Rough figures, taken from calculations and perturbed at random

{"formula": "diamond", "case": "nearest-neighbor pair of interstitial hydrogen and interstitial carbon", "xc": "approximate HSE06", "Fermi-level-dependent binding energy at mid-gap [eV]": 3.75}
{"formula": "wurtzite GaN", "case": "nearest-neighbour configuration of Mn at a site normally held by Ga and the In_Ga substitutional defect", "xc": "approximate HSE06", "energy gain upon In_Ga(0) + Mn_Ga(0) → In_Ga–Mn_Ga(0) [eV]": -0.19}
{"formula": "diamond cubic Si", "sg": "Fd-3m", "case": "As on Si's site next to Sn on Si's site", "xc": "approximate HSE06", "binding energy (positive if they attract) (As_Si(+1) + Sn_Si(0) → As_Si–Sn_Si(+1)) [eV]": -0.18}
{"formula": "wurtzite ZnO", "sg": "P63mc", "case": "Mg on the Zn sublattice next to substitutional S on the O site", "xc": "approximate HSE06", "binding energy (positive if they attract) (Fermi level at mid-gap) [eV]": -0.21}
{"formula": "wurtzite AlN", "sg": "P63mc", "case": "B on Al's site next to Ge on Al's site", "xc": "approximate HSE06", "binding energy (positive if they attract) (Fermi level at mid-gap) [eV]": 0.2}
{"formula": "β-Si3N4", "case": "nearest-neighbour configuration of substitutional Mg on the Si site and Si on the N sublattice", "xc": "approximate HSE06", "binding energy associated with Mg_Si(0) + Si_N(+2) + h⁺ → Mg_Si–Si_N(+3) [eV]": 9.32}
{"formula": "HfZrO4", "sg": "Pc", "case": "nitrogen at an oxygen site paired with tungsten on the hafnium site, an ordered alloy", "xc": "approximate HSE06", "remark": "the host may rearrange around N_O–W_Hf(+7); N_O–W_Hf(+7) may not be converged; the host may rearrange around N_O(+7); N_O(+7) may not be converged; a level of N_O–W_Hf may be missing", "binding energy (Fermi level at the host's own trapped hole's level) [eV]": -1.59}
{"formula": "monoclinic HfO2", "sg": "P21/c", "case": "complex of the W-on-Hf substitution and an interstitial H atom at nearest-neighbour separation", "xc": "approximate HSE06", "binding energy (positive if they attract) (W_Hf(0) + H_i(+1) → W_Hf–H_i(+1)) [eV]": 0.3}
{"formula": "zinc-blende ZnS", "sg": "F-43m", "case": "Cl_S substitutional defect in the first coordination shell of the Cl-on-S substitution", "xc": "approximate HSE06", "remark": "the host may rearrange around Cl_S–Cl_S(0)", "Fermi-level-dependent binding energy at the conduction band's bottom [eV]": 1.37}
{"formula": "c-In2O3", "case": "substitutional Ga on the In site adjacent to the V_In defect", "xc": "approximate HSE06", "pair binding energy at total charge -3 [eV]": 0.11}
{"formula": "α-Al2O3", "sg": "R-3c", "case": "Ca_Al-Hf_Al complex", "xc": "approximate HSE06", "binding energy for Ca_Al(-1) + Hf_Al(+1) → Ca_Al–Hf_Al(0) [eV]": 0.61}
{"formula": "β-Ga2O3", "case": "S on O's site next to a vacancy of O", "xc": "approximate HSE06", "neutral-state association energy [eV]": 0.03}
{"formula": "HfSiO4", "sg": "I41/amd", "case": "complex of the La-on-Hf substitution and substitutional Ti on the Hf site at nearest-neighbour separation", "xc": "approximate HSE06", "complex binding energy for total charge 0 [eV]": 0.61}
{"formula": "α-quartz SiO2", "case": "single H interstitial immediately neighbouring Mg occupying one Si site", "xc": "approximate HSE06", "remark": "Mg_Si–H_i(-3) is lower with its parts further apart; the host may rearrange around Mg_Si–H_i(-3); Mg_Si–H_i(-3) may not be converged", "energy gain upon Mg_Si(-2) + H_i(-1) → Mg_Si–H_i(-3) [eV]": -1.93}
{"formula": "fluorite CaF2", "case": "1NN complex of the F monovacancy with one Y atom in place of a host Ca atom", "xc": "approximate HSE06", "remark": "the host may rearrange around Y_Ca(-1)", "binding energy (Fermi level at the conduction band's bottom) [eV]": -0.12}
{"formula": "rutile TiO2", "case": "vacancy of O next to interstitial H", "xc": "approximate HSE06", "remark": "sensitive to the host's soft mode; the atom fills the vacancy", "binding energy for all-neutral constituents [eV]": 1.17}
{"formula": "4H-SiC", "sg": "P63mc", "case": "nearest-neighbour pair of the P-on-C substitution and a single Sc atom replacing Si", "xc": "approximate HSE06", "energy released by the reaction P_C(+1) + Sc_Si(0) → P_C–Sc_Si(+1) [eV]": 0.28}
{"formula": "bulk hexagonal BN", "case": "substitutional C on the B site in the first coordination shell of a single Al atom replacing B", "xc": "approximate HSE06", "remark": "some electrons of Al_B–C_B(-2) may be the host's own; the host may rearrange around Al_B–C_B(-2); some electrons of Al_B(-2) may be the host's own", "binding energy for E_F pinned at the conduction band's bottom [eV]": 0.29}
{"formula": "m-ZrO2", "case": "Al on Zr's site next to Al on Zr's site", "xc": "approximate HSE06", "pair binding energy (Al_Zr(-1) + Al_Zr(-1) → Al_Zr–Al_Zr(-2)) [eV]": 0.13}
{"formula": "hexagonal La2O3", "sg": "P-3m1", "case": "complex of substitutional F on the O sublattice and N in place of one O atom", "xc": "approximate HSE06", "complex binding energy for total charge 0 [eV]": -0.45}
{"formula": "rock-salt MgO", "case": "nearest-neighbour configuration of substitutional Sc on the Mg site and the Li-on-Mg substitution", "xc": "approximate HSE06", "binding energy (positive if they attract) (Li_Mg(-1) + Sc_Mg(+1) → Li_Mg–Sc_Mg(0)) [eV]": 0.28}